Machine-learning estimates, not calculations

P4/mbm RbAlF4(001)/P42/mcm AgTaF6(001) stack by ML-r2SCAN+rVV10 → work of separation per unit area 0.6 J/m^2
Pm-3m CoGa(110)/P-3m1 Pr2O2Se(0001) stack by ML-r2SCAN+rVV10 (remark: this method failed a lab check: work of separation) → work of separation per unit area 1 J/m^2
Pm-3m TmIn3(110)/Pm-3m TbZn(111) stack by ML-r2SCAN+rVV10 → work of separation per unit area 2.4 J/m^2
Cmcm NiB(010)/Fm-3m Rb2Te(110) stack by ML-r2SCAN+rVV10 (remark: this method failed a lab check: work of separation) → work of separation per unit area 0.6 J/m^2